Surrogate-model predictions

Ba₃TiS₅ (001)/Sr₃Sn₂O₇ (100) by ML-predicted r²SCAN+rVV10 → work of interfacial separation 0.57 J m-2
LiF (100)/SrS (100) by ML-predicted r²SCAN+rVV10 → work of interfacial separation 0.39 J m-2
SrPd₂ (110)/Pr₂O₂Se (011̄1) by ML-predicted r²SCAN+rVV10 (remark: this method failed a lab check: work of separation) → work of interfacial separation 1.27 J m-2
Pd₃Sn (100)/SrF₂ (110) by ML-predicted r²SCAN+rVV10 (remark: this method failed a lab check: work of separation) → work of interfacial separation 0.55 J m-2